ML-r2SCAN predicts that Cu2Hg7SbP7Se11 in R-3m (at 300 K) has an isotopically pure lattice thermal conductivity of 0.38 W/(m K).
ML-r2SCAN predicts that La6Sc2Be3Cr2S18 in P6_3 (temperature: 300) has a mean lattice thermal conductivity with one isotope of each element at 300 K by the Boltzmann equation in r2SCAN of 1.96 W/(m K).
ML-r2SCAN predicts that MgZn2SnPN5 in P21 (at 300 K) has an isotopically pure lattice thermal conductivity of 25.1 W/(m K).
ML-r2SCAN gives NaSr3SbSe6 in P-42m (at 300 K) an isotopically pure lattice thermal conductivity of 0.89 W/(m K).
ML-r2SCAN+rVV10 gives K2NiSnSe4 in I4/mcm (evaluated at temperature T = 300 K) an isotopically pure lattice thermal conductivity of 1.57 W/(m K).
ML-r2SCAN+rVV10 predicts that Ca2SnSe3S in Pmma (evaluated at temperature T = 300 K) has an isotopically pure lattice thermal conductivity of 3.4 W/(m K).
ML-r2SCAN predicts that RaTm2Ge2Os2O13 in I2_13 (evaluated at temperature T = 300 K) has an isotopically pure lattice thermal conductivity of 3.6 W/(m K).
ML-r2SCAN+rVV10 gives In2SiTe in I-42d (at 300 K) an isotopically pure lattice thermal conductivity of 6.3 W/(m K).